At the ML-DFT-PBEsol level, Mg3Al2Si3O12 (space group Pnma) shows an incompressibility of 145 GPa.
At the ML model of a dielectric-dependent hybrid + SOC level, the β-Al0.25In0.25Ga1.5O3/β-(AlxGa1−x)2O3 (x = 0.25) heterojunction, pseudomorphic on β-Al0.5In0.5GaO3(010) (remark: this method failed a lab check) shows a CBO (β-Al0.5Ga1.5O3 relative to β-Al0.25In0.25Ga1.5O3) of 0.40 eV.